Estimated by a model fitted to DFT

ML-estimated r2SCAN+rVV10 predicts that HgIn(11-20)/MoC(10-10) has an ideal work of separation of 1.7 J/m².
ML-estimated r2SCAN+rVV10 predicts that Al(111)/Sc5Ge3(0001) has an ideal work of separation of 2.1 J/m².
ML-estimated r2SCAN+rVV10 gives WB(001)/VP(10-10) an ideal work of separation of 3.9 J/m².
ML-estimated r2SCAN+rVV10 predicts that Pnma Nb2C(100) on I4/mcm Fe2B(001) has an ideal work of separation of 3.6 J/m².
ML-estimated r2SCAN+rVV10 gives hexagonal Co(0001)/Ba2TiSi2O8(100) (remark: this method failed a lab check: work of separation) an ideal work of separation of 0.8 J/m².
ML-estimated r2SCAN+rVV10 predicts that the Pt3Sn(111)/Ti-terminated Ti2AlN(0001) (211 MAX structure) interface (remark: this method has passed no lab check, and failed one on pairs that react) has an ideal work of separation of 5.1 J/m².
ML-estimated r2SCAN+rVV10 gives SrPd2(100)/SrSe(100) (remark: this method failed a lab check: work of separation) an ideal work of separation of 1 J/m².
ML-estimated r2SCAN+rVV10 predicts that TmMg(100)/Cr(100) has an ideal work of separation of 2.5 J/m².
ML-estimated r2SCAN+rVV10 predicts that Pnma PrScO3(100) on F-43m GaP(110) has an ideal work of separation of 1.3 J/m².
ML-estimated r2SCAN+rVV10 gives SrRuO3(010)/AgCuS(010) (remark: this method failed a lab check: work of separation) an ideal work of separation of 1.4 J/m².
ML-estimated r2SCAN+rVV10 predicts that the Ag(001)/Ta2Si(101) (CuAl2 structure) interface (remark: this method has passed no lab check, and failed one on pairs that react) has an ideal work of separation of 2.5 J/m².
ML-estimated r2SCAN+rVV10 predicts that Mg(10-11)/Ti2GaC(0001) has an ideal work of separation of 2.7 J/m².
ML-estimated r2SCAN+rVV10 gives ZrN(100)/Pt5Se4(001) an ideal work of separation of 2 J/m².
ML-estimated r2SCAN+rVV10 gives Sr2NBr(0001)/RbF(100) an ideal work of separation of 0.2 J/m².
ML-estimated r2SCAN+rVV10 predicts that HfMo2(100)/K(111) has an ideal work of separation of 1.2 J/m².
ML-estimated r2SCAN+rVV10 predicts that PaAs(100)/NiSb(10-11) has an ideal work of separation of 2.2 J/m².
ML-estimated r2SCAN+rVV10 predicts that F-43m LiZnP(110) on P63/mmc TlInS2(10-12) has an ideal work of separation of 0.8 J/m².
ML-estimated r2SCAN+rVV10 predicts that Zr9S2(001)/BaHCl(001) (remark: this method failed a lab check: work of separation) has an ideal work of separation of 0.7 J/m².
ML-estimated r2SCAN+rVV10 gives Co2AlSi2(11-20)/TbHg(111) an ideal work of separation of 2.5 J/m².
ML-estimated r2SCAN+rVV10 gives Pm-3n Nb3Au(100) on Fm-3m Rb2SnCl6(100) (remark: this method failed a lab check: work of separation) an ideal work of separation of 0.6 J/m².
ML-estimated r2SCAN+rVV10 predicts that NbSe3(001)/4H SiC(11-20) (remark: this method failed a lab check: work of separation) has an ideal work of separation of 0.9 J/m².
ML-estimated r2SCAN+rVV10 predicts that I4/mmm Rb2HgO2(101) on Cmm2 V2MoO8(010) has an ideal work of separation of 0.5 J/m².
ML-estimated r2SCAN+rVV10 predicts that hexagonal NbN(10-10)/Ir3Ge7(100) has an ideal work of separation of 2 J/m².
ML-estimated r2SCAN+rVV10 gives Ni3Ge(100)/TaSi2(10-11) an ideal work of separation of 5.4 J/m².